Machine-learning estimates for real and hypothetical materials (not simulated directly)

FeO<sub>6</sub>SbTi (P4<sub>2</sub>nm), (110) surface, from the bulk band edges
functional: ML-HSE06
valence band maximum below the vacuum level: 8.71 eV

LaAuOSe (Cmme), (001) surface, from the bulk band edges
functional: ML-r2SCAN
valence band maximum below the vacuum level: 5.63 eV

As<sub>4</sub>C<sub>2</sub>SrZn (Pbca), (010) surface, from the bulk band edges
functional: ML-r2SCAN
valence band maximum below the vacuum level: 4.49 eV

C<sub>10</sub>H<sub>10</sub>Br<sub>2</sub>N<sub>2</sub>O<sub>3</sub> (P-1), (01-2) surface, from the bulk band edges
functional: ML-r²SCAN+rVV10
valence band maximum below the vacuum level: 5.88 eV

GaIn<sub>3</sub>N<sub>8</sub>Sr<sub>6</sub> (P-1), (10-1) surface, from the bulk band edges
functional: ML-HSE06
valence band maximum below the vacuum level: 3.24 eV

Sc2S3 (P-1), (1-30) surface, from the bulk band edges
functional: ML-HSE06
valence band maximum below the vacuum level: 6.26 eV

AcLa<sub>2</sub>P<sub>3</sub>Se<sub>12</sub> (I222), (010) surface, from the bulk band edges
functional: ML-r²SCAN+rVV10
valence band maximum below the vacuum level: 5.92 eV

Na<sub>3</sub>P (P6<sub>3</sub>/mmc), (10-10) surface, from the bulk band edges
functional: ML-r2SCAN
valence band maximum below the vacuum level: 2.66 eV

F<sub>24</sub>Li<sub>6</sub>Mg<sub>4</sub>Pd<sub>5</sub> (P2<sub>1</sub>/c), (100) surface, from the bulk band edges
functional: ML-r2SCAN
valence band maximum below the vacuum level: 6.43 eV

CaZn2Sb2 (P-3m1), (10-11) surface, from the bulk band edges
functional: ML-HSE06
valence band maximum below the vacuum level: 3.88 eV

BaF<sub>7</sub>Ta (P2<sub>1</sub>/m), (10-1) surface, from the bulk band edges
functional: ML-r2SCAN
valence band maximum below the vacuum level: 9.81 eV

Na2Cd2Si2O7 (Ama2), (100) surface, from the bulk band edges
functional: ML-r2SCAN
valence band maximum below the vacuum level: 5.76 eV

H6C7BrN2 (C2), (100) surface, from the bulk band edges
functional: ML-HSE06
valence band maximum below the vacuum level: 5.98 eV

GaC<sub>5</sub>NH<sub>5</sub>I<sub>3</sub> (P-1), (010) surface, from the bulk band edges
functional: ML-r²SCAN+rVV10
valence band maximum below the vacuum level: 6.08 eV

AgCu<sub>7</sub>PS<sub>23</sub>Sm<sub>7</sub>Sr<sub>7</sub> (Pm), (012) surface, from the bulk band edges
functional: ML-HSE06
remark: 4f levels left out
valence band maximum below the vacuum level: 5.36 eV

BaO<sub>3</sub>Th (R-3c), (11-20) surface, from the bulk band edges
functional: ML-r2SCAN
valence band maximum below the vacuum level: 5.20 eV